Machine-learning estimates, not calculations

ML-predicted r2SCAN+rVV10 predicts that Hf$_{5}$Te$_{4}$(100) on Co$_{2}$MnSn(111) has an interfacial work of separation of 2.44 J/m^2. ML-predicted r2SCAN+rVV10 gives Ca(111) on SrZrN$_{2}$(10$\bar{1}$4) (remark: this method failed a lab check: work of separation) an interfacial work of separation of 0.78 J/m^2. ML-predicted r2SCAN+rVV10 gives Pnma LaYO3(110) on Pnnm FeAs2(010) an interfacial work of separation of 0.92 J/m^2. ML-predicted r2SCAN+rVV10 predicts that Hf$_{3}$Ge(100) on BaWO$_{4}$(001) (remark: this method failed a lab check: work of separation) has an interfacial work of separation of 1.63 J/m^2. ML-predicted r2SCAN+rVV10 gives Nb$_{3}$Au(100) on SrCO$_{3}$(101) (remark: this method failed a lab check: work of separation) an interfacial work of separation of 1.36 J/m^2. ML-predicted r2SCAN+rVV10 predicts that NiAl(111) on IrGe(011) has an interfacial work of separation of 3.16 J/m^2. ML-predicted r2SCAN+rVV10 predicts that TbMg(111) on Pd$_{2}$Si(0001) has an interfacial work of separation of 3 J/m^2. ML-predicted r2SCAN+rVV10 predicts that P6/mmm NbB2(0001) on Fd-3m Si(110) (remark: this method failed a lab check: work of separation) has an interfacial work of separation of 4.26 J/m^2. ML-predicted r2SCAN+rVV10 gives MoSi$_{2}$(101) on TiGe$_{2}$(001) an interfacial work of separation of 2.86 J/m^2. ML-predicted r2SCAN+rVV10 gives Fe(100) on ZnTe(100) (remark: this method failed a lab check: work of separation) an interfacial work of separation of 1.7 J/m^2. ML-predicted r2SCAN+rVV10 predicts that Immm CsS(010) on P63/mmc Na3P(10-10) has an interfacial work of separation of 0.34 J/m^2. ML-predicted r2SCAN+rVV10 gives Cmcm ZrSi2(010) on Pnma Ir3Si4(100) an interfacial work of separation of 3.6 J/m^2. ML-predicted r2SCAN+rVV10 gives Au(110) on Co$_{2}$FeAl(100) an interfacial work of separation of 3.43 J/m^2. ML-predicted r2SCAN+rVV10 predicts that Im-3m Mo(110) on Cmcm YGe3(001) has an interfacial work of separation of 3.44 J/m^2. ML-predicted r2SCAN+rVV10 predicts that P-6m2 WC(11-20) on I4/m CsAgO(110) (remark: this method failed a lab check: work of separation) has an interfacial work of separation of 1.18 J/m^2. ML-predicted r2SCAN+rVV10 gives Pm-3m Ti3AlN(111) on P6/mmm AlB2(0001) an interfacial work of separation of 5.86 J/m^2. ML-predicted r2SCAN+rVV10 predicts that Ta$_{4}$N$_{5}$(100) on ScSi(010) has an interfacial work of separation of 2.5 J/m^2. ML-predicted r2SCAN+rVV10 predicts that ZnO(10$\bar{1}$0) on Ca$_{2}$Sn(001) has an interfacial work of separation of 1.82 J/m^2. ML-predicted r2SCAN+rVV10 gives SmRh(110) on Fe$_{4}$N(100) an interfacial work of separation of 3.33 J/m^2. ML-predicted r2SCAN+rVV10 predicts that SrMg(110) on SrBiO$_{3}$(011) (remark: this method failed a lab check: work of separation) has an interfacial work of separation of 3.64 J/m^2. ML-predicted r2SCAN+rVV10 gives LaPb$_{3}$(111) on Sr$_{2}$PdO$_{3}$(001) (remark: this method failed a lab check: work of separation) an interfacial work of separation of 0.81 J/m^2. ML-predicted r2SCAN+rVV10 gives P-3m1 Cs2PtC2(10-10) on Pnma CaSnO3(100) an interfacial work of separation of 0.64 J/m^2. ML-predicted r2SCAN+rVV10 predicts that I4/mmm Pa(101) on I4/mcm RbN3(001) (remark: this method failed a lab check: work of separation) has an interfacial work of separation of 2.74 J/m^2. ML-predicted r2SCAN+rVV10 predicts that GaP(100) on SrCN$_{2}$(01$\bar{1}$2) has an interfacial work of separation of 0.85 J/m^2. ML-predicted r2SCAN+rVV10 gives YB$_{12}$(111) on NdZn(110) an interfacial work of separation of 3.5 J/m^2. ML-predicted r2SCAN+rVV10 predicts that Ti$_{3}$O(0001) on CsHgF$_{3}$(110) (remark: this method failed a lab check: work of separation) has an interfacial work of separation of 4.53 J/m^2. ML-predicted r2SCAN+rVV10 predicts that SrNbO$_{3}$(100) on Sr$_{2}$Nb$_{2}$O$_{7}$(010) (remark: this method failed a lab check: work of separation) has an interfacial work of separation of 2.74 J/m^2. ML-predicted r2SCAN+rVV10 predicts that RuAl(110) on TiN(110) (rock salt structure) (remark: this method has passed no lab check, and failed one on pairs that react) has an interfacial work of separation of 3.66 J/m^2. ML-predicted r2SCAN+rVV10 predicts that P63mc ZnO(10-10) on Fdd2 PdF4(010) has an interfacial work of separation of 1.31 J/m^2. ML-predicted r2SCAN+rVV10 predicts that ferroelectric orthorhombic ZrO$_{2}$(110) on ZnGeN$_{2}$(010) has an interfacial work of separation of 1.53 J/m^2. ML-predicted r2SCAN+rVV10 gives Cmcm Pd3Te2(010) on I41/amd YSi2(001) an interfacial work of separation of 2.6 J/m^2. ML-predicted r2SCAN+rVV10 gives R-3m PtCoO2(0001) on P63/m Si3N4(0001) (remark: this method failed a lab check: work of separation) an interfacial work of separation of 4.91 J/m^2.